Surrogate-model predictions

| crystal | method | remark | work of separation W_sep [J/m2] |
|---|---|---|---|
| Pm-3m Ni3Si (100) grown on P63/m Nb3S4 (10-10) | ML-r2SCAN+rVV10 | - | 2.4 |
| P63/mmc Mg (10-10) grown on Pnma BaI2 (001) | ML-r2SCAN+rVV10 | this method failed a lab check: work of separation | 0.3 |